Machine-learning estimates, not calculations

Task: estimate the estimated r2SCAN+rVV10 result for hexagonal Ho (0001)/cubic NiSi2 (110).
Answer: work of separation 3.48 J/m²

Q: What does estimated r2SCAN+rVV10 give for trigonal Ta2C (0001)/cubic TaC (100)?
A: The work of separation is 4.03 J/m².

Q: What does estimated r2SCAN+rVV10 give for R3m NiS(10-11) on I4/mmm ZrH2(112)?
A: The work of separation is 2.53 J/m².

Q: What does estimated r2SCAN+rVV10 give for P-62m TaN(10-10) on Fm-3m Ir2P(110)?
A: The work of separation is 4.11 J/m².